Estimated by a model fitted to DFT

crystal	space group	case	functional	remark	result
β-Ga₂O₃	-	Ge_Ga-Crᵢ	estimated HSE	shallow levels aren't counted	transition level ε(2+/+) measured from the VBM 3.28 eV
m-HfO₂	-	Ca_Hf-Cu_Hf	ML-HSE	shallow levels aren't counted	transition level ε(2-/3-) measured down from the CBM 3.93 eV
zinc blende GaAs	-	F_As-I_As	surrogate HSE	shallow levels aren't counted	transition level ε(2+/0) measured from the VBM 0.86 eV
TaN	P-6m2, no. 187	migration of the Sn_Ta–V_Ta pair, WC-type	ML-estimated r²SCAN	-	migration barrier 3.61 eV
ceria (CeO₂)	-	Nb_Ce-Mnᵢ	estimated HSE	shallow levels aren't counted	transition level ε(3+/2+) measured from the VBM 2.01 eV
InGaZnO4	P2/m	Sc on Ga's site next to Te on O's site, an ordered alloy	ML-predicted HSE	-	binding energy of the complex (positive if bound) for Sc_Ga× + Te_O•••• + h⁺ ⇌ (Sc_Ga–Te_O)••••• 0.42 eV
wurtzite GaN	P63mc	Ge on Ga's site next to Hf on Ga's site	ML-HSE	-	binding energy of the complex (positive if bound) for Ge_Ga• + Hf_Ga• + 2 e⁻ ⇌ (Ge_Ga–Hf_Ga)× -0.43 eV
4H-SiC	P6₃mc, no. 186	Ta_Si-Cᵢ	ML-estimated HSE	-	binding energy of the complex (positive if bound) for Ta_Si× + Cᵢ× ⇌ (Ta_Si–Cᵢ)× 1.96 eV
low quartz (SiO₂)	-	Be_Si-V_Si	ML-HSE	shallow levels aren't counted	transition level ε(0/-) measured from the VBM 2.58 eV
HfSiO4	I41/amd	Re migration by the interstitial mechanism, zircon-type, charge +1	surrogate r²SCAN	-	migration barrier 1.47 eV
diamond cubic Si	Fd-3m, no. 227	P_Si-Crᵢ	ML-predicted HSE	shallow levels aren't counted	transition level ε(2+/+) measured from the VBM 0.57 eV
θ-Al₂O₃	C2/m, no. 12	Cl_O-P_O	estimated HSE	-	binding energy of the complex (positive if bound) for Cl_O• + P_O× ⇌ (Cl_O–P_O)• 0.3 eV
Ru	P63/mmc	Al migration by the vacancy mechanism, hcp, on Ru's site, paired with a vacancy of Ru	ML-estimated r²SCAN	-	migration barrier 2.12 eV
α-SnO	P4/nmm	In on Sn's site next to Y on Sn's site	ML-predicted HSE	-	binding energy of the complex (positive if bound) for In_Sn′ + Y_Sn• ⇌ (In_Sn–Y_Sn)× 0.24 eV
h-BN	P6₃/mmc, no. 194	Ni_B-O_N	ML-estimated HSE	-	binding energy of the complex (positive if bound) for Ni_B′′ + O_N• ⇌ (Ni_B–O_N)′ 4.23 eV
ordered Hf₀.₅Zr₀.₅O₂	Pc, no. 7	Mg_Hf-V_Hf, ordered alloy phase	ML-HSE	-	binding energy of the complex (positive if bound) for Fermi energy at the conduction band edge -0.9 eV
zinc-blende ZnS	F-43m	interstitial K next to interstitial N	estimated HSE	shallow levels aren't counted	transition level ε(2+/+) measured from the VBM 0.37 eV
wurtzite AlN	-	Ge_Al-Lu_Al	ML-predicted HSE	shallow levels aren't counted	transition level ε(+/-) measured from the VBM 4.57 eV
monoclinic ZrO₂	-	Hf_Zr-Cuᵢ	ML-HSE	-	binding energy of the complex (positive if bound) for Hf_Zr× + Cuᵢ• ⇌ (Hf_Zr–Cuᵢ)• 0.02 eV
AlAs	F-43m, no. 216	diffusion of interstitial tin, zinc-blende, 2+ charge state	ML-r²SCAN	-	migration barrier 1.43 eV
Sc2O3	Ia-3	Se migration by the interstitial mechanism, bixbyite, charge -2	surrogate r²SCAN	-	migration barrier 1.82 eV
CuAu-I ordered InGaAs2	P-4m2	Mo on Ga's site next to interstitial Cl, an ordered alloy	ML-HSE	-	binding energy of the complex (positive if bound) for neutral pair from neutral constituents 0.87 eV
TaLiO₃	R3c, no. 161	diffusion of interstitial ruthenium, rhombohedral, 2+ charge state	ML-estimated HSE	-	migration barrier 2.74 eV
bixbyite In₂O₃	-	Cᵢ-Crᵢ	ML-HSE	shallow levels aren't counted	transition level ε(2+/+) measured from the VBM 2.07 eV